{"formula": "Tm5NiPb3", "sg": "P63/mcm, no. 193", "xc": "ML-r²SCAN", "modulus of rigidity (G) [GPa]": 37.7}